Machine-learning estimates, not calculations

| Compound | Theory | Remark | W_sep [J m-2] |
|---|---|---|---|
| Hf2Te(100) [C2/m] deposited on CrB(111) [Cmcm] | ML-estimated r2SCAN+rVV10 | - | 2.7 |
| Zr2Se(010) [Pnnm] deposited on TiTe2(0001) [P-3m1] | ML-estimated r2SCAN+rVV10 | - | 1.6 |
| PdGa(111) [P213] deposited on HfTe2(0001) [P-3m1] | ML-estimated r2SCAN+rVV10 | - | 1.1 |
| NbPd3(001) [I4/mmm] deposited on KMgH3(110) [Pm-3m] | ML-estimated r2SCAN+rVV10 | this method failed a lab check: work of separation | 2 |
| MgSiN2(010) [Pna21] deposited on ZnO2H2(001) [P212121] | ML-estimated r2SCAN+rVV10 | - | 3.1 |
| Pd(110) [Fm-3m] deposited on LaInO3(001) [Pnma] | ML-estimated r2SCAN+rVV10 | this method failed a lab check: work of separation | 1.7 |
| TaNi3(010) [Pmmn] deposited on AuSn(0001) [P63/mmc] | ML-estimated r2SCAN+rVV10 | - | 3.5 |
| Re(0001) [P63/mmc] deposited on Al2O3(100) [C2/m] | ML-estimated r2SCAN+rVV10 | this method failed a lab check: work of separation | 0.9 |
| VB(010) [Cmcm] deposited on Mg3NF3(100) [Pm-3m] | ML-estimated r2SCAN+rVV10 | this method failed a lab check: work of separation | 3.2 |
| PtCoO2(0001) [R-3m] deposited on CuMnAs(100) [P4/nmm] | ML-estimated r2SCAN+rVV10 | - | 4.8 |
| R-3m PtCoO2(01-12) on Pnma PdSi(111) | ML-estimated r2SCAN+rVV10 | - | 2.7 |
| Fd-3m LaRu2(100) on Pnma Ir2Si(001) | ML-estimated r2SCAN+rVV10 | - | 3.8 |
| C2/m Nb2Se(001) on P4/mmm TiAl(110) | ML-estimated r2SCAN+rVV10 | - | 1.7 |
| Ta(110) on HfO2(100) (polar orthorhombic hafnia structure) | ML-estimated r2SCAN+rVV10 | this method failed a lab check: a work of adhesion's change between two substrates | 2.5 |
| Ti2InN(0001) [P63/mmc] deposited on GeO2(10-10) [P3121] | ML-estimated r2SCAN+rVV10 | this method failed a lab check: work of separation | 4.5 |
| Hf2S(10-10) [P63/mmc] deposited on ZrPtGe(001) [Pnma] | ML-estimated r2SCAN+rVV10 | - | 2.8 |